Formula	Symmetry	System	Functional	Remark	Result
CsTl2SeF	P21/m	(11-2) surface	an ML model of the study of adsorption in HSE06+D4 (starting from r2SCAN+rVV10's structures)	-	H2O adsorption energy (HSE06+D4) -0.53 eV
LiSrBO3	P21/c	(20-1) surface plane, from the bulk band edges	ML-hybrid DFT (HSE06)	-	valence band maximum below the vacuum level 6.13 eV
ZrO2 (zirconium oxide)	Pbca	O vacancy	ML-DD-RSH-CAM	further charges may be stable	transition level ε(+/0) measured from the VBM 4.76 eV
VO2Cl (dioxovanadium(V) chloride)	Cc	-	ML-DFT (r2SCAN)	-	ε∞ 5.10
In2Si2O7 (indium pyrosilicate)	Fd-3m	Ni interstitial	an ML model of the study of a defect (r2SCAN, against HSE06's band edges)	further charges may be stable	defect formation energy (DFE) with EF at the center of the band gap, under defect-favoring growth conditions 2.34 eV
NbSn/HfO2 interface, with 7 interfacial O atoms per nm²	-	-	ML-DFT (r2SCAN)	a learned potential made the glass	unrelaxed W_sep 2.30 J m-2
AlSb/In0.1875Al0.8125As0.6875Sb0.3125, (001) orientation, at the in-plane lattice constant of In0.25Al0.75Sb	-	-	ML-HSE06 with spin–orbit coupling	this method failed a lab check	ΔEv (AlSb relative to In0.1875Al0.8125As0.6875Sb0.3125) 0.03 eV
bismuth niobium oxide BiNb2O6	R3	-	ML-hybrid DFT (HSE06)	-	estimated Eg 0.15 eV
Sr4MgIn5	P4/mmm	-	ML-DFT (r2SCAN)	-	modulus of rigidity (G) 18.8 GPa
La2SbS5	P-1	-	ML-hybrid DFT (HSE06)	-	estimated Eg 1.33 eV
C18H26N2O10P2	P-1	-	ML-r2SCAN+rVV10	-	ΔEf -0.54 eV per atom
C6H6NNaO3S	R3m	-	ML-r2SCAN+rVV10	-	effective mass of electrons 4.0 m0
TlIn5S6	P21/m	-	ML-HSEsol	without LO-TO splitting	highest-frequency Γ mode without LO–TO splitting 332 1/cm
bilayer Cu3Te2O6Br2	-	-	ML-r2SCAN+rVV10	this method failed a lab check	W_sep 0.272 J m-2
rubidium lithium cadmium selenide RbLiCdSe2	I-4m2	neutral Se vacancy, selenium-rich environment	ML-r2SCAN+rVV10	-	formation energy 3.06 eV
Ba-Cu-In compound Ba3CuIn2	C2/c	-	ML-DFT (r2SCAN)	-	ħω_p 1.86 eV